Zr3NiAl3Ge2 [P-62m] by ML-r2SCAN meta-GGA → longitudinal sound speed 6.11 km/s
AgInHfS4 [Imma] by ML-r2SCAN meta-GGA → longitudinal sound speed 4.31 km/s
Pt9Al2Ge [P4/mmm] by ML-r2SCAN meta-GGA → longitudinal sound speed 4.53 km/s
Cu2GaAl2 [P4/m] by ML-r2SCAN meta-GGA → longitudinal sound speed 5.61 km/s
Y3ScAu4 [R-3m] by ML-r2SCAN meta-GGA → longitudinal sound speed 3.70 km/s
ZrTa5C6 [C2/m] by ML-r2SCAN meta-GGA → longitudinal sound speed 6.96 km/s
YMo2N5 [Pmmn] by ML-r2SCAN meta-GGA → longitudinal sound speed 6.43 km/s
Ga7AlP8 [F-43m] by ML-r2SCAN meta-GGA → longitudinal sound speed 6.51 km/s